Q: What does ML-r2SCAN+D3 give for amorphous Ge12As6S67Se15 (remark: a learned potential made the glass)?
A: The predicted gap without tail states is 2.2 eV.

Q: What does ML-r2SCAN give for orthorhombic WCoZn₄ (space group Pmma)?
A: The bulk modulus is 141 GPa.